Estimates, from a fitted model

Take the ML-estimated in-plane lattice constant of P63mc PrAgSn to be 4.546 angstroms.

Take the ML-estimated in-plane lattice constant of Pd<sub>0.96</sub>TeAs<sub>0.04</sub> (#194) to be 4.871 angstroms.